Predictions of a model fitted to DFT for real and hypothetical materials.

Q: What does ML-r2SCAN give for ScPd/aluminum nitride (0001)?
A: The interface energy is 1.5 J/m².

Task: estimate the ML-r²SCAN+rVV10 result for Ir₂MoO₇ (P2₁/c, monoclinic).
Answer: bulk modulus 184 GPa

Q: What does ML-r2SCAN give for AgPdTe (P4/nmm, tetragonal)?
A: The energy of formation is -0.2 eV/atom.

Q: What does an ML model of the study of adsorption in HSE06+D4 (starting from r²SCAN's structures) give for a (010)-oriented Nb₆O surface (P-1, triclinic)?
A: The adsorption energy of S by HSE06+D4 is -3.8 eV.

Task: estimate the ML-PBEsol result for a (110)-oriented YCo₃B surface (Pm-3m, cubic).
Answer: work function 4.0 eV

Task: estimate the ML-r²SCAN+rVV10 result for bismuth oxybromide monolayer on a tungsten disilicide (110) electrode.
Answer: unrelaxed work of separation 0.5 J/m²

Task: estimate the ML-RPBE result for a (20-1)-oriented Nb₃Ge₄ surface (C2/m, monoclinic).
Answer: adsorption energy of O by RPBE -0.2 eV

Q: What does ML-r2SCAN give for Hf₅Mn₄Rh (Cmc2₁, orthorhombic)?
A: The shear modulus is 59 GPa.

Q: What does ML-r2SCAN give for the (100) surface of NaCrO2 (Fdd2)?
A: The surface energy is 1.0 J/m2.

Q: What does ML-r²SCAN with HSE06 band edges give for F on O's site in Sc2WO6 (P42/mnm) (remark: further charges may be stable)?
A: The transition level above valence band (+1/0) is 3.2 eV.

Task: estimate the ML-r²SCAN with HSE06 band edges result for Al on Be's site in Ag2BeSiS4 (I-4) (in the growth that favours it most) (remark: further charges may be stable).
Answer: formation energy with Fermi level in mid gap 0.7 eV

Task: estimate the ML-r²SCAN+U result for Mg₂TaVO₆ (P2₁/m, monoclinic) (at 300 K).
Answer: isotopically pure lattice thermal conductivity 6 W/(m K)